Rough figures, taken from calculations and perturbed at random.

The approximate hybrid DFT (HSE06) binding energy (positive if they attract) (Fermi level at the valence band's top) for Be on In's site next to Se on P's site in zinc-blende InP (F-43m) is -0.12 eV.
The binding energy (positive if they attract) (Fermi level at the valence band's top) obtained with approximate hybrid DFT (HSE06) for a nearest-neighbor Ti_Al–C_Al pair in alpha-aluminum oxide (R-3c) is about -0.27 eV.
Approximate hybrid DFT (HSE06) binding energy (positive if they attract) (Fermi level at mid-gap) for a nearest-neighbor V_Ga–Zn_Ga pair in IGZO (InGaZnO4) (P2/m, ordered alloy structure) (remark: the host may rearrange around Zn_Ga–v_Ga(0); the host may rearrange around v_Ga(0); v_Ga can rearrange into a lower defect): about 0.8 eV.
Property: binding energy (positive if they attract) (Hf_Ge(+1) + v_Ge(0) → Hf_Ge–v_Ge(+1)); system: a nearest-neighbor V_Ge–Hf_Ge pair in α-quartz germania (remark: the host may rearrange around Hf_Ge–v_Ge(+1); v_Ge can rearrange into a lower defect); approximate hybrid DFT (HSE06) value: 2.07 eV.
Note that the approximate hybrid DFT (HSE06) binding energy (positive if they attract) (F_O(+1) + Ge_La(+1) → F_O–Ge_La(+2)) for a nearest-neighbor Ge_La–F_O pair in A-lanthana is about 0.1 eV.
The approximate PBE0 result for the binding energy (positive if they attract) (H_i(-1) + H_i(+1) → H_i–H_i(0)) of a nearest-neighbor H_i–H_i pair in α-calcium fluoride is 3.7 eV.
For the binding energy (positive if they attract) (Mg_Zr(0) + Ti_Zr(0) → Mg_Zr–Ti_Zr(0)) of Mg on Zr's site next to Ti on Zr's site in monoclinic ZrO2 (P21/c), approximate DFT (r2SCAN) yields 0.2 eV.
At the approximate hybrid DFT (HSE06) level, the binding energy (positive if they attract) (Ca_Zr(0) + Mg_Zr(0) → Ca_Zr–Mg_Zr(0)) for Ca on Zr's site next to Mg on Zr's site in monoclinic ZrO2 (P21/c) (remark: the host may rearrange around Ca_Zr–Mg_Zr(0); the host may rearrange around Ca_Zr(0)) is 1.0 eV.
Evaluating the binding energy (positive if they attract) (O_N(-3) + Si_N(-1) → O_N–Si_N(-4)) for a nearest-neighbor Si_N–O_N pair in β-silicon nitride (remark: some electrons of O_N–Si_N(-4) may be the host's own; O_N–Si_N(-4) may not be converged; the host may rearrange around O_N(-3); some electrons of O_N(-3) may be the host's own) with approximate hybrid DFT (HSE06) gives about 0.1 eV.
The value we adopt for the approximate hybrid DFT (HSE06) binding energy (positive if they attract) (Al_Hf(0) + Mg_Hf(+1) → Al_Hf–Mg_Hf(+1)) of a nearest-neighbor Mg_Hf–Al_Hf pair in ordered Hf0.5Zr0.5O2 (Pc, ordered alloy structure) (remark: the host may rearrange around Al_Hf–Mg_Hf(+1); a lower state of Al_Hf–Mg_Hf(+1) may be missing; the host may rearrange around Mg_Hf(+1); a lower state of Mg_Hf(+1) may be missing) is about 1.7 eV.
At the approximate DFT (r2SCAN) level, the binding energy (positive if they attract) (La_Zr(0) + Ti_Zr(+1) → La_Zr–Ti_Zr(+1)) for a nearest-neighbor Ti_Zr–La_Zr pair in monoclinic zirconium dioxide (remark: the host may rearrange around La_Zr–Ti_Zr(+1)) is 0.66 eV.
The approximate hybrid DFT (HSE06) result for the binding energy (positive if they attract) (Sr_Zr(-2) + H_i(-1) → Sr_Zr–H_i(-3)) of a nearest-neighbor H_i–Sr_Zr pair in monoclinic zirconium dioxide is about -0.29 eV.
The approximate DFT (r2SCAN) binding energy (positive if they attract) (Sn_Ga(+1) + W_In(+1) → Sn_Ga–W_In(+2)) for a nearest-neighbor W_In–Sn_Ga pair in IGZO (InGaZnO4) (P2/m, ordered alloy structure) (remark: Sn_Ga–W_In(+2) can rearrange into a lower defect) is -0.31 eV.
For reference, the approximate PBE0 binding energy (positive if they attract) (La_Hf(+1) + Y_Zr(0) → La_Hf–Y_Zr(+1)) for a nearest-neighbor Y_Zr–La_Hf pair in ordered Hf0.5Zr0.5O2 (Pc, ordered alloy structure) (remark: the host may rearrange around La_Hf–Y_Zr(+1); the host may rearrange around La_Hf(+1)) is about 0.68 eV.
[approximate PBE0] The binding energy (positive if they attract) (Zr_Ga(+1) + O_i(0) → Zr_Ga–O_i(+1)) for Zr on Ga's site next to interstitial O in beta-Ga2O3 (C2/m) is about 0.26 eV.
